# Neural-network predictions (not calculations)

When PbZrBr₆ (space group C2/c) is calculated with ML-r2SCAN+rVV10, the effective mass of holes is 2.28 m_e.

When Fr2PuMg2Fe4Cl4O10 (space group C2/m) is calculated with ML-r2SCAN+rVV10, the effective mass of holes is 5.5 m_e.

We ran ML-r2SCAN meta-GGA on Eu2W3O12 (space group C2/c) and found that its effective mass of holes is 10.7 m_e.

When InAs₃Se₆ (space group P2₁/m) is calculated with ML-r2SCAN+rVV10, the effective mass of holes is 0.82 m_e.

We ran ML-r2SCAN meta-GGA on In₃₁AsN₃₂ (space group Pm-3m) and found that its effective mass of holes is 0.94 m_e.

We ran ML-r2SCAN meta-GGA on Ra₃NpN₄ (space group Pmn2₁) and found that its effective mass of holes is 1.58 m_e.

When BaBi2Sc2O7 (space group P42/mnm) is calculated with ML-r2SCAN+rVV10, without spin-orbit coupling, averaged at 300 K, over all directions, the average hole effective mass is 2.03 m_e.

We ran ML-r2SCAN+rVV10 on indium monosulfide (space group R3m) and found that its effective mass of holes is 0.45 m_e.

When CdZnGeS₄ (space group I-4) is calculated with ML-r2SCAN meta-GGA, the effective mass of holes is 1.19 m_e.

We ran ML-r2SCAN meta-GGA on NaCaI₃ (space group P2₁) and found that its effective mass of holes is 2.69 m_e.

We ran ML-r2SCAN+rVV10 on K₃NaSn₃Se₈ (space group P4/nbm) and found that its effective mass of holes is 1.69 m_e.

When Zn₂CeAg₂Se₄ (space group C2/m) is calculated with ML-r2SCAN+rVV10, the effective mass of holes is 3.5 m_e.